Estimates for ideal, clean interfaces

crystal  theory  interface separation energy [J/m²]
I41/amd ZrSiO4(100) on Pbam Pb3O4(110)  ML-predicted r2SCAN+rVV10  0.85